Crystal & Theory & Remark & Work of separation W$_{sep}$ without relaxation [J/m²] \\
\hline
interface between crystalline MoVN$_2$ and amorphous HfO$_2$ & ML-r2SCAN meta-GGA & a learned potential made the glass & 1.96 \\
interface between V$_3$Ta and amorphous ZrO$_2$ & ML-r2SCAN meta-GGA & a learned potential made the glass & 3.94 \\
interface between largely disordered Ca$_3$Ir and amorphous HfO$_2$, with 7 interfacial O atoms per nm² & ML-r2SCAN meta-GGA & a learned potential made the glass & 3.07 \\
interface between Ga$_3$Sr and amorphous ZrO$_2$ & ML-r2SCAN meta-GGA & a learned potential made the glass & 1.82 \\
crystalline Zr3Pb on amorphous ZrO2 & ML-r2SCAN meta-GGA & a learned potential made the glass & 3.73 \\
GaMn on amorphous ZrO2 with 7 O/nm² between them & ML-r2SCAN meta-GGA & a learned potential made the glass & 2.67 \\
Tl3Zr on amorphous ZrO2 & ML-r2SCAN meta-GGA & a learned potential made the glass & 1.20 \\
interface between NbPb and amorphous SiO$_2$ & ML-r2SCAN meta-GGA & a learned potential made the glass & 0.04 \\